{"formula": "TlAs8Se14S2", "sg": "Pm", "xc": "ML-r²SCAN", "predicted band gap [eV]": 0.00}
{"formula": "HgPd8K3", "sg": "R3m", "xc": "ML-r²SCAN", "predicted band gap [eV]": 0.00}
{"formula": "P-3m1 PtS2(0001) on Fm-3m Cu(100), fit 4", "xc": "ML-r²SCAN+rVV10", "remark": "this method failed a lab check", "work of separation [J/m²]": 1.45}
{"formula": "Pm-3n Nb3Te(110) on Pnma LaGaO3(001)", "xc": "ML-r²SCAN+rVV10 with HSE06 band edges", "remark": "this method failed a lab check", "electron barrier [eV]": 1.77}
{"formula": "Ca2In5Bi5", "sg": "C2/m", "case": "(20-1) surface", "xc": "ML-r²SCAN+rVV10", "surface energy [J/m²]": 0.47}
{"formula": "GaRbS2", "sg": "Pna2_1", "xc": "ML-r²SCAN", "static dielectric constant": 7.8}
{"formula": "Ta12Tb4O35Se", "sg": "Cm", "xc": "ML-r²SCANh", "formation energy [eV per atom]": -3.25}
{"formula": "As3Au", "sg": "Pmmm", "xc": "ML-r²SCAN", "predicted band gap [eV]": 0.00}
{"formula": "La3Be3Si2Bi3H5", "sg": "P-1", "xc": "ML-r²SCAN+rVV10", "formation energy [eV per atom]": -0.50}
{"formula": "fcc Cu", "case": "dilute Si solute", "xc": "ML-r²SCAN", "heat of solution from its element [eV]": -0.22}
{"formula": "solid solution of iridium in platinum at a temperature of 800 K", "xc": "ML-r²SCAN", "free energy of segregation to grain boundaries [eV]": 0.05}
{"formula": "LiGeSe2", "sg": "C2/m", "case": "Ge-site vacancy, in the growth limit that most favours this defect", "xc": "ML-r²SCAN+rVV10 with HSE06 band edges", "remark": "further charges may be stable", "formation energy with Fermi level in mid gap [eV]": 1.22}
{"formula": "Re3Na2Se6", "sg": "C2/c", "xc": "ML-r²SCAN", "predicted band gap [eV]": 1.46}
{"formula": "Ga3Mg6La3Sr10O25", "sg": "I4/mmm", "xc": "ML-r²SCAN", "mean lattice thermal conductivity with one isotope of each element at 300 K by the Boltzmann equation in r2SCAN [W/(m K)]": 2.35}
{"formula": "V2AgO4", "sg": "I4_1/a", "case": "neutral O-site vacancy, O-rich limit", "xc": "ML-r²SCAN+U", "formation energy [eV]": 4.20}
{"formula": "Ta3CuAs3Pt7", "sg": "C222_1", "case": "(111) slab", "xc": "ML-r²SCAN", "surface energy [J/m²]": 1.57}